{"formula": "Ag2F(01-11) (P-3m1) contact to SrNb2O6(101) (P21/c)", "xc": "ML-r2SCAN+rVV10 with HSE06 band edges", "remark": "this method failed a lab check", "hole Schottky barrier [eV]": 3.33}
{"formula": "BiCa2VO6", "sg": "Cmcm", "xc": "ML-hybrid DFT (HSE06)", "reflectivity below the band gap": 0.096}